ML estimates for known or invented materials

Calculations on monoclinic Na₃Co₃Ge₄O₁₄ in Cm with ML-r2SCAN meta-GGA yield a static permittivity of 9.2.
Calculations on tetragonal TcNiCuAl in P4/mmm with ML-r2SCAN meta-GGA yield a predicted band gap of 0.00 eV.
Calculations on glassy silicon titanium oxynitride (Ti/(Si+Ti) = 0.26, N/(N+O) = 0.49) with ML-r2SCAN+rVV10 (remark: a learned potential made the glass) yield a Young's modulus of 147 GPa.
Calculations on a neutral gold-site vacancy in tetragonal Zr₅Co₂Au in I4/mcm (under gold-rich conditions) with ML-r2SCAN meta-GGA yield a defect formation energy of 3.00 eV.
With an ML model of the study of adsorption in HSE06+D4 (starting from r2SCAN's structures), we obtain for a tetragonal Nb₂V₃P₅S₅(111) slab in P4/mmm an adsorption energy of H by HSE06+D4 of -0.62 eV.
With ML-r2SCAN meta-GGA, we obtain for a cubic ZnTeSe₂(110) slab in I4̄3m an ionization energy of 5.49 eV.
Calculations on glassy Al₀.₁₃Sb₀.₀₈Se₀.₇₉ with ML-r2SCAN+D3 (remark: a learned potential made the glass) yield a predicted gap without tail states of 1.31 eV.
Calculations on tetragonal Ag₂AlInO₄ in I4̄ with ML-r2SCAN meta-GGA yield a hole mass of 3.8 m_e.